Estimates, from a fitted model

Columns: ML-estimated volume per atom [Å³/atom]; ML-estimated bulk modulus [GPa]; ML-estimated Young's modulus [gigapascals]
Eu3Au2 = 30.8, 35.7, 37.5
Y4Mn4Te8Cl6O25 = 16.44, 49.7, 65
LiYP2O7 = 12.41, 78, 100
K2GdF6 = 16.07, 33.5, 38.6
W2SNF11 = 15.59, 13.8, 18.3
LaBaB5O10 = 11.54, 80, 100
CaAl2As2 = 23.0, 63, 100
Cs0.54K0.46NO2 = 19.40, 17.5, 18.9
NaPt = 18.13, 83, 92
H7C5I11O6 = 22.6, 9.4, 13.7
Ca3MgSb2O9 = 12.01, 144, 199
Rh2C12Se2F21 = 14.29, 9.4, 11.2
Sn7Cu2Ni6 = 16.80, 115, 133
Ti6CrN9 = 9.84, 252, 352
hexagonal BaK2 (space group P6_3/mmc) = 70.5, 4.64, 4.59
trigonal Hf0.95Zr0.05TiInN (space group P-3m1) = 15.42, 163, 217
C7H5F2O2Nb = 11.23, 13.6, 20.5
CaMgO2 = 11.57, 129, 228
V2H14Pb4N4O7 = 11.33, 26.2, 38.6
Sr2YbTaO6 = 13.82, 144, 192
RbSr2Ta3O10 = 14.51, 100, 161
Bi2Te0.2Se2.8I0.006 = 28.8, 40.2, 49.0
AgAl0.27Ga0.73O2 = 11.95, 170, 146
monoclinic NaBiH8Cr4O4 (space group C2/c) = 10.74, 42.5, 63
MoVH3O7 = 11.72, 30.8, 42.5
Na2SrFeP2O9 = 12.13, 79, 105
MnHg(SCAs)4 = 23.3, 16.4, 21.0
CoAsH6C2NO4 = 9.84, 26.7, 34.7
Fe4SiSn3 = 16.16, 99, 152
Pb6Br13 = 30.2, 23.7, 19.0
BaSn4 = 30.1, 38.2, 43.8
rhombohedral RbLuTe2 (space group R-3m) = 35.7, 30.8, 46.4